Formula  Space group  Case  Method  Remark  Result
In3AsSe6  P-1  -  ML-GW (G0W0@r²SCAN)  -  predicted bandgap energy 1.7 eV
CaPb₃ on top of diamond (110)  -  -  ML-r²SCAN with HSE06 band edges  this method failed a lab check  φBn 4.0 eV
Ta on ZnO(0001)  -  -  ML-r²SCAN with HSE06 band edges  this method failed a lab check  φBn -0.5 eV
Te₀.₄₉As₀.₂₇Zr₀.₂₄ glass  -  -  ML-r²SCAN+rVV10  a learned potential made the glass  energy of formation -0.4 eV/atom
film of tetragonal BaTiO₃ (110) on hexagonal BN (0001)  -  -  ML-r²SCAN+rVV10 with HSE06 band edges  -  valence band lineup (BaTiO₃ measured from BN) -0.8 eV
C10H6CaCl4O4  I41/amd  -  ML-HSE06  -  electronic dielectric constant 2.6
Lu₀.₈₂W₀.₁₈Ox glass  -  -  ML-r²SCAN+rVV10  a learned potential made the glass  energy of formation -3.4 eV/atom
amorphous Sb oxide  -  -  ML-r²SCAN  a learned potential made the glass  ΔEf -1.8 eV/atom
Zn₀.₄₈Al₀.₂₆Sn₀.₂Ga₀.₀₆Ox glass  -  -  ML-r²SCAN+rVV10  a learned potential made the glass  density 5.2 g/cm3
amorphous SiO2/HfO2 with an oxide layer of 75% Sn and 25% Ce  -  -  ML-r²SCAN  a learned potential made the glass; this method failed a lab check; the HfO2 is largely crystalline  Vth change -0.17 V
NiCa₂SbN  P4/mmm  -  ML-r²SCAN  -  plasma frequency ωp 4.5 eV
film of rhombohedral AlF₃ (101̄4) on orthorhombic AlInN₂ (100) [wurtzite (11-20)]  -  -  ML-r²SCAN+rVV10 with HSE06 band edges  -  valence band lineup (AlF₃ measured from AlInN₂) -4.8 eV
crystalline Ti₃MoN₄/amorphous Al₂O₃ interface, with 7 O/nm² at the interface  -  -  ML-r²SCAN  a learned potential made the glass  unrelaxed work of separation 3.7 J/m2
WIn₂CuO₄  P1̄  -  ML-HSE06  -  predicted bandgap energy 0.0 eV
CdZnS2  Pmn21  -  ML-r²SCAN+rVV10  -  mh* 0.9 mₑ
Si₀.₇Sr₀.₂₅Ti₀.₀₅Ox glass  -  -  ML-r²SCAN+rVV10  a learned potential made the glass  energy of formation -3.1 eV/atom
GaPtTi₂(101)  I4/mmm  -  ML-r²SCAN  -  workfunction 3.9 eV
Au₃Cu on top of InAlAs₂ (001)  -  -  ML-r²SCAN  -  interfacial energy γ 0.5 J/m2
GaN–amorphous GeN₀.₃₆O₁.₄₅ interface  -  -  ML-r²SCAN with hybrid band edges  a learned potential made the glass; this method failed a lab check  conduction band lineup (Ge₁O₁.₄₅N₀.₃₆ measured from GaN) 0.7 eV
Co₂PdCl₈  P2₁/c  Co–Pd antisite pair, charge: 0  ML-r²SCAN  -  formation energy of a pair of neighbouring anti-site defects 0.5 eV
amorphous SiO2/HfO2 with an oxide layer of 75% Dy and 25% Lu  -  -  ML-r²SCAN  a learned potential made the glass; this method failed a lab check; the HfO2 is largely crystalline  Vth change -0.35 V
AgGaTe₂ (silver gallium telluride)  I4̄2d  fluorine on the tellurium site, in the growth that favours it most  ML-r²SCAN+rVV10 with HSE06 band edges  further charges may be stable  defect formation energy with EF halfway between the VBM and CBM 1.9 eV
Al2O3  P-3m1  (0001) surface  ML-r²SCAN  -  energy of hydrogen adsorption with the regularized-restored SCAN (r²SCAN) functional 2.0 eV
silicon phosphorus oxynitride glass (Si₀.₈P₀.₂O₁.₄₂₅N₀.₄₅)  -  -  ML-r²SCAN+rVV10  a learned potential made the glass  density 2.5 g/cm3